crystal & space group & case & theory & remark & mid-gap defect formation energy in the most favourable chemical-potential limit [eV] \\
\hline
tetragonal S2Si & I-42d, no. 122 & substitutional N on the S site (NS) & an ML model of the study of a defect (r²SCAN, against HSE06's band edges) & further charges may be stable & 1.6 \\